These calculated values have been blurred a little, so none is exact

[approximate HSE06] rhombohedral LaAlO3 in R-3c, N_O-V_Al complex (remark: the host may rearrange around v_Al(-1)): charge-conserving binding energy for N_O(+3) + v_Al(-1) → N_O–v_Al(+2) = 5.42 eV
[approximate HSE06] bixbyite In2O3, first-neighbour pair formed by an empty O lattice site and the V_O defect: complex binding energy, v_O(+1) + v_O(+1) → v_O–v_O(+2) = 0.6 eV